The numbers that follow are not calculations or measurements: all are machine-learned estimates of what the specified method would give. Some random noise has been added.

Turning to O at an interstitial site adjacent to an extra Cu atom between lattice sites in BN (F-43m), the ML-predicted HSE06 pair dissociation energy (energy needed to split the neutral pair into isolated neutral defects) amounts to 3.27 eV.
When an overlayer of Ag(111) on HfO2(111) (baddeleyite structure) with C at a coverage of 0.86 ML at the buried interface (remark: this method failed a lab check: a work of adhesion's change between two substrates) is treated with ML-predicted r2SCAN+rVV10, the relaxed separation work is 0.48 J/m2.
Within the ML-predicted r2SCAN approximation, the segregation energy for Nb at an interstitial site at the Si(001) face beneath a layer of amorphous TiO2 (remark: an idealized interface; a learned potential made the glass) takes the value -0.1 eV.
Modelling the amorphous Hf0.7Al0.3O1.59N0.18/SiGe(001) interface with a substitutional P atom (remark: an idealized interface; a learned potential made the glass) with ML-predicted r2SCAN, one finds that the segregation energy (negative when the best interface site is more stable than a site inside the semiconductor) is -0.6 eV.
Entry for an extra Ag atom between lattice sites at an interface site in the Lu/SiGe(110) stack (remark: an idealized interface): ML-predicted r2SCAN dopant segregation energy (best interface site relative to the semiconductor interior, negative if the interface is preferred) = -2.3 eV.
Based on ML-predicted HSE06, the pair stabilization energy (energy saved by combining two neutral defects into a neutral complex) for substitutional Bi on the C site and one Te atom in place of a host C atom on neighbouring sites in 4H-SiC is estimated at 0.3 eV.
Density functional theory with ML-predicted HSE06 puts the trapping energy (energy released when the neutral cluster binds one more neutral interstitial) for germanium containing an extra W atom between lattice sites attached to a cluster of three Ga substituted next to a vacancy at 2.8 eV.
What does ML-predicted r2SCAN+rVV10 give for the relaxed work of separation (cost per unit area of detaching the film, with the impurity on the more favourable face) of TiO2-ended BaTiO3(001) (cubic perovskite structure) coated with Ir(001), with O at 1/3 monolayer coverage at the boundary (remark: this method failed a lab check: a work of adhesion's change between two substrates)? 1.3 J/m2.
Evaluating the pairwise binding energy for a complex of the Cu_C substitutional defect and substitutional Te at nearest-neighbour separation in C (remark: all defects neutral) with ML-predicted HSE06 gives about 4.6 eV.
The ML-predicted r2SCAN result for the interfacial segregation energy of the TiPt3/Si(111) heterointerface hosting the N_Si substitutional defect (remark: an idealized interface) is -1.33 eV.
Modelling the first-neighbour pair formed by one Cl atom in an interstitial position and one Au atom in place of a host Zn atom in ZnTe with ML-predicted HSE06, one finds that the binding energy (drop in energy from two distant neutral defects to one neutral pair) is 0.7 eV.
Next is the nearest-neighbour pair of the Si vacancy and one H atom in place of a host O atom in orthorhombic Si2N2O, where ML-predicted HSE06 puts the pair stabilization energy (energy saved by combining two neutral defects into a neutral complex) at 3.0 eV.
Checked the ML-predicted r2SCAN+rVV10 work of separation for Zr-ended aluminium diboride-type ZrB2(0001) covered first with a sheet density of 1.2e15 H atoms per cm² and then with Ru(0001) (remark: this method has passed no lab check, and failed one on pairs that react) and got about 3.06 J/m2.
Q: What is the ML-predicted HSE06 total binding energy (neutral cluster relative to all its separate neutral parts, positive if bound) for the vacancy-dopant cluster P2V in silicon? A: 3.62 eV.
For a system consisting of the Cr(110)/ZrN(110) (rock salt structure) interface with an amount of Cl equivalent to 0.19 ML (remark: this method has passed no lab check, and failed one on pairs that react), the ML-predicted r2SCAN+rVV10 work of separation after relaxation is 1.25 J/m².
Q: What is the ML-predicted HSE06 neutral complex binding energy for a complex of Bi at a site normally held by As and one Mn atom in an interstitial position at nearest-neighbour separation in zinc-blende BAs? A: 0.5 eV.
ML-predicted r2SCAN bulk-to-interface transfer energy (dopant energy at the best interface site minus that in the semiconductor) for a substitutional Sb atom in the interfacial region of amorphous B0.9Hf0.1O1.55/Si(001) (remark: an idealized interface; a learned potential made the glass): -0.3 eV.
